Estimates, from a fitted model

ML-estimated band-gap energy [electron volts]:
LiPS2 | 2.25
Cs$_{3}$NaSe$_{8}$Sn$_{3}$ | 2.13
BiOBr$_{0.1}$I$_{0.9}$ | 1.71
Si$_{0.14}$TeHg$_{0.86}$ | 0.48
RbTi$_{0.3}$Ge$_{0.7}$PO$_{5}$ | 3.62
InN0.89As0.11 | 0.66
Al$_{4}$S$_{9}$Tm$_{2}$ | 3.15
Cu$_{1.7}$Ni$_{0.3}$Ru$_{3}$O$_{8}$ | 0.39
Ge0.4Si0.6O2 | 7.09
Na$_{4}$SiTe$_{4}$ | 2.24
Lu$_{2}$Se$_{3}$ | 2.41
CdCsHoSe$_{3}$ | 2.53
Na$_{0.3}$Ag$_{2.7}$PS$_{4}$ | 2.55
Na$_{2}$S$_{12}$Se$_{4}$Zn$_{3}$ | 2.26
Zn0.8Mg0.2SnO3 | 3.73
Cs$_{5}$InSe$_{4}$ | 2.83